# Surrogate-model predictions for real and hypothetical materials (not simulated directly)

1. a-BO₀.₉₁N₀.₃₉ on top of InGaAs₂: ML-r2SCAN with hybrid band edges (remark: a learned potential made the glass; this method failed a lab check) conduction-edge offset (insulator relative to the semiconductor) 4.71 eV
2. non-crystalline La₂₀Sb₁₃Se₆₇: ML-r2SCAN+rVV10 (remark: a learned potential made the glass) Young's modulus (Y) 30.5 GPa
3. Cd2Ga7Cu14Hg (Pmm2): ML-r2SCAN meta-GGA heat of formation -0.04 eV/atom
4. Ti₄PN₃ (P6₃/mmc): ML-r2SCAN meta-GGA predicted band gap Eg 0.00 eV
5. MnZn₂O₃ (Cmc2₁): ML-r2SCAN meta-GGA isotopically pure average lattice thermal conductivity at room temperature (r2SCAN, BTE) 20.7 W m⁻¹ K⁻¹
6. AlAs/Hg₀.₂₅Zn₀.₅Cd₀.₂₅S heterojunction, strained to ZnTe (001): ML-HSE06 with spin–orbit coupling (remark: this method failed a lab check) conduction band discontinuity ΔEc (positive if higher in the second layer) -0.65 eV
7. MoSi₂CN₃(112̄0) (R3m), from the bulk band edges: ML-r2SCAN meta-GGA ionization energy 5.29 eV
8. a-Al₀.₇Ho₀.₃O₀.₉₁N₀.₃₉ on top of InAlAs₂: ML-r2SCAN with hybrid band edges (remark: a learned potential made the glass; this method failed a lab check; 4f levels left out) conduction-edge offset (insulator relative to the semiconductor) 1.55 eV
9. amorphous Al67Y21Sr12 oxide: ML-r2SCAN meta-GGA (remark: a learned potential made the glass) dielectric constant κ (static) 10.9
10. RbCd(ClO₂)₃ (R3): ML-r2SCAN meta-GGA static relative permittivity 6.21
11. a-Cu₈₈Nb₁₂: ML-r2SCAN meta-GGA (remark: a learned potential made the glass; the modulus is about 15% above a fully relaxed glass's) Young's modulus (Y) 96 GPa
12. non-crystalline C₀.₆₆Si₀.₃₄ (density 2.777 g/cm³): ML-r2SCAN+rVV10 (remark: a learned potential made the glass) per-atom formation energy 0.46 eV/atom
13. In₂GeSe(110) (I4̄2d): ML-r2SCAN meta-GGA ionization energy 4.96 eV
14. Al₂NiHg₂PS₈ (C2/m): ML-r2SCAN meta-GGA (remark: without LO-TO splitting) highest-frequency Γ mode without LO–TO splitting 517 1/cm
15. non-crystalline Ta₀.₅₈Pb₀.₃₇P₀.₀₅O₁.₉₄₅: ML-r2SCAN+rVV10 (remark: a learned potential made the glass) per-atom formation energy -2.59 eV/atom
16. R3̄m CaCN₂(011̄2) deposited on P4̄3m Cu₃TaSe₄(110): ML-r2SCAN+rVV10 with HSE06 band edges valence band discontinuity ΔEv (positive if higher in the film) -0.93 eV